Machine-learning estimates for known or invented materials (not first-principles results):

With ML-r²SCAN, we obtain for SrCu₂Ge₂ (C2/m, #12) a wavelength (dip in reflectance) of 649 nm.
Calculations on Mg₂CuPdAs₂ (Ibam, #72) with ML-r²SCAN yield a wavelength (dip in reflectance) of 661 nm.
Calculations on Pd₂ZnSi (P4/mmm, #123) with ML-r²SCAN yield a wavelength (dip in reflectance) of 475 nm.
With ML-r²SCAN, we obtain for Er₄Os₇Zr₆ (P4/mmm, #123) a wavelength (dip in reflectance) of 466 nm.
With ML-r²SCAN, we obtain for MnCo2ZnS (P4/mmm) a wavelength (dip in reflectance) of 481 nm.
With ML-r²SCAN, we obtain for Sr₂Pd₄AuSb₃ (P-4m2, #115) a wavelength (dip in reflectance) of 466 nm.
With ML-r²SCAN, we obtain for Mn₄ZnCoAgRh (P3m1, #156) a wavelength (dip in reflectance) of 489 nm.
Calculations on Sr₄Bi₂N (I4/mmm, #139) with ML-r2SCAN+rVV10 yield a wavelength (dip in reflectance) of 701 nm.
With ML-r²SCAN, we obtain for Ca₄GaCPb (Cmcm, #63) a wavelength (dip in reflectance) of 493 nm.
With ML-r²SCAN, we obtain for W₂PN (P-6m2, #187) a wavelength (dip in reflectance) of 497 nm.
Calculations on HfPt₂Rh₄ (C2/m, #12) with ML-r²SCAN yield a wavelength (dip in reflectance) of 428 nm.
Calculations on MgGa2Si2 (P-3m1) with ML-r²SCAN yield a wavelength (dip in reflectance) of 538 nm.
With ML-r²SCAN, we obtain for Hf₂ScMn₃FeB₄ (F-43m, #216) a wavelength (dip in reflectance) of 491 nm.
With ML-r²SCAN, we obtain for AlGa₂Fe₂Sn₂Au₂ (P-6m2, #187) a wavelength (dip in reflectance) of 536 nm.
With ML-r²SCAN, we obtain for Y₆BZn₂ (Fm-3m, #225) a wavelength (dip in reflectance) of 464 nm.
Calculations on SrCa₂Ir (Pnma, #62) with ML-r²SCAN yield a wavelength (dip in reflectance) of 470 nm.
With ML-r²SCAN, we obtain for CaTiZnNi2 (I-4m2) a wavelength (dip in reflectance) of 536 nm.
With ML-r²SCAN, we obtain for Au₂BiSe (Cm, #8) a wavelength (dip in reflectance) of 561 nm.
With ML-r²SCAN, we obtain for ZrAgSn₂ (P4/mmm, #123) a wavelength (dip in reflectance) of 491 nm.
Calculations on TaNi4Al3 (P4/mmm) with ML-r²SCAN yield a wavelength (dip in reflectance) of 646 nm.
Calculations on HfZrAgPd (P4₂/mmc, #131) with ML-r²SCAN yield a wavelength (dip in reflectance) of 501 nm.
With ML-r²SCAN, we obtain for AlPt13 (Fm-3c) a wavelength (dip in reflectance) of 441 nm.
With ML-r²SCAN, we obtain for Co3GaTi (Pm-3m) a wavelength (dip in reflectance) of 528 nm.
Calculations on AcMoB₂ (Pmc2₁, #26) with ML-r²SCAN yield a wavelength (dip in reflectance) of 520 nm.